Values estimated by a neural network for real and hypothetical materials

Crystal & Symmetry & Case & Method & Remark & Result \\
\hline
Ca3Al3NbSi2O14 & No. 150 & substitutional Cl impurity at the O site (Cl_O) & ML-DFT-HSE06 & further charges may be stable & (0/1-) thermodynamic transition level above the valence band edge 4.94 eV \\
1L-ZrSe3 on a TiTe2 electrode & - & - & ML-r2SCAN+rVV10 & - & work per unit area to rigidly separate the interface 0.28 J m⁻² \\
NbC on CdZnTe2(001) & - & - & ML-r2SCAN with HSE06 band edges & this method failed a lab check & Φ_Bn 0.61 eV \\
Cd6Se5S & No. 113 & - & ML-DFT-r2SCAN & - & r2SCAN high-frequency relative permittivity 6.27 \\